These calculated values have been blurred a little, so none is exact

{"formula": "gallium(III) arsenide", "case": "Cu-H pair (Cu_Ga–Hᵢ)", "xc": "approximate HSE06", "acceptor ionization energy (-/0) [eV]": 0.53}